Neural-network predictions for real and hypothetical materials (not calculations):

We ran ML-r²SCAN+rVV10 on the sodium arsenide Na4As3 in Cmcm, no. 63 and found that its E_f is -0.5 eV per atom. We ran ML-r²SCAN on the Ni-Cu-Pt-Zn compound Ni2CuPtZn4 in R-3m, no. 166 and found that its E_f is -0.3 eV per atom. When FeCoAl in P3m1 is calculated with ML-r²SCAN, the predicted band-gap energy is 0.0 eV. We ran ML-HSE06 on AsPbF6 in Fm-3m, no. 225 and found that its predicted band-gap energy is 1.5 eV. When Pm-3m HoRh(110) on P42/nmc HfO2(100) is calculated with ML-r²SCAN+rVV10 (remark: this method failed a lab check), the work of interfacial separation is 2.1 J/m². When P2_13 PtAl(100) deposited on P4/mmm TlAlF4(001) is calculated with ML-r²SCAN+rVV10 with HSE06 band edges (remark: this method failed a lab check), the Ec − EF at the interface is 1.7 eV. When Ta2Si on N-terminated diamond(001) is calculated with ML-r²SCAN, the specific interface energy γi is 3.0 J/m². We ran ML-r²SCAN on amorphous 71.8SiO2–20.5P2O5–7.7Al2O3 (mol%) (remark: a learned potential made the glass) and found that its low-frequency dielectric constant is 4.2. When monolayer GaSe on TiN(100) is calculated with ML-r²SCAN+rVV10, the unrelaxed work of adhesion is 0.6 J/m². When a-Ta53C16H13N18 (density 2.634 g/cm³) is calculated with ML-r²SCAN+rVV10 (remark: a learned potential made the glass), the energy of formation ΔEf is -0.3 eV per atom. We ran an ML model of a dielectric-dependent hybrid+SOC on the junction between β-Al1.25In0.5Ga0.25O3 and β-Al0.25In0.25Ga1.5O3 on β-Al1.25In0.5Ga0.25O3(−201) (remark: this method failed a lab check) and found that its conduction band step from β-Al1.25In0.5Ga0.25O3 to β-Al0.25In0.25Ga1.5O3 is -0.5 eV. We ran ML-r²SCAN on the (110) facet of aluminum lanthanum oxide AlLaO3 in P4mm, no. 99 (from the bulk band edges) and found that its ionization potential (IP) is 6.4 eV.